At the ML-r²SCAN+U shifted to the HSE06 gap level, Pb2Mo(PO4)(P2O7) in P21/c shows a birefringence at 589 nm of 0.026.